Crystal, Symmetry, System, Functional, Migration barrier [eV]
Mg4AlInTe3S4, "F-43m, #216", "diffusion of interstitial Te, path: the easiest", ML-r2SCAN on a learned potential's paths, 0.4
SiSn7O16, "Immm, #71", "O vacancy migration, ion charge: -2, path: the easiest", ML-HSE06 on a learned potential's paths, 1.2
calcium gallium oxide (Ca2Ga2O7), "Pnna, #52", "Ca vacancy migration, ion charge: 2, path: the easiest", ML-r2SCAN on a learned potential's paths, 1.4
Cd3V2O8, Cmce, "Cd migration by the vacancy mechanism, charge: 2, path: the easiest", ML-HSE06 on a learned potential's paths, 0.9
actinium cobalt boride (AcCo2B2), "I4/mmm, #139", "diffusion of interstitial B, path: the easiest", ML-r2SCAN on a learned potential's paths, 2.1
ytterbium platinum silicide (YbPt2Si2), "I4/mmm, #139", "Yb vacancy migration, path: the easiest", ML-r2SCAN on a learned potential's paths, 3.4
SiO2, P42/mnm, "O migration by the vacancy mechanism, charge: -2, path: the easiest", ML-r2SCAN on a learned potential's paths, 2.2
zirconium niobium sulfide (Zr2NbS6), "C2/m, #12", "S vacancy migration, path: the easiest", ML-r2SCAN+rVV10 on a learned potential's paths, 1.1
DyOBr, P4/nmm, "Br migration by the vacancy mechanism, path: the easiest", ML-r2SCAN+rVV10 on a learned potential's paths, 0.8
stannite Cu2BeSnS4, -, "Cu vacancy migration, ion charge: 1, path: the easiest", ML-r2SCAN on a learned potential's paths, 0.9
Ti3CS3, P21/m, "S migration by the interstitial mechanism, path: the easiest", ML-r2SCAN on a learned potential's paths, 0.7
cadmium zinc telluride (CdZn7Te8), "F-43m, #216", "Zn vacancy migration, ion charge: 2, path: the easiest", ML-HSE06 on a learned potential's paths, 1.3
La-Co-Cu compound La4Co3Cu, "Pmm2, #25", "La vacancy migration, path: the easiest", ML-r2SCAN on a learned potential's paths, 0.5
Cu2Cd2O5, Pna21, "Cd migration by the vacancy mechanism, charge: 3, path: the easiest", ML-HSE06 on a learned potential's paths, 1.0
strontium aluminum cobalt antimonide (SrAl4CoSb5), "C2/m, #12", "Al vacancy migration, ion charge: 3, path: the easiest", ML-r2SCAN+rVV10 on a learned potential's paths, 1.1
niobium stannide, "Pm-3n, #223", "Nb vacancy migration, path: the easiest", ML-r2SCAN on a learned potential's paths, 0.6